Machine-learning estimates, not calculations

Compound  Symmetry  System  Method  Result
alpha-Al2O3  R-3c  Be on Al's site next to Ca on Al's site  estimated HSE06  complex binding energy, Be_Al(0) + Ca_Al(0) → Be_Al–Ca_Al(0) 1.14 eV
monoclinic ZrO2  -  extra O atom between lattice sites directly beside a single Fe atom replacing Zr  ML-HSE06  complex binding energy for total charge +1 0.73 eV